# Neural-network predictions for materials that may not exist

With ML-r²SCAN, we obtain for C2 Sn1 Zr3 (P63/mmc, No. 194) a reflectance at 633 nm of 51.6 %.
Calculations on Ir2 Mg1 Sc2 Sr1 (R-3m, No. 166) with ML-r²SCAN yield a reflectance at 633 nm of 51.2 %.
Calculations on Al2 Li1 Ni3 (P4/mbm, No. 127) with ML-r²SCAN yield a reflectance at 633 nm of 58.4 %.
Calculations on Ge3 La2 P1 Rh4 (P-4m2, No. 115) with ML-r²SCAN yield a reflectance at 633 nm of 48.8 %.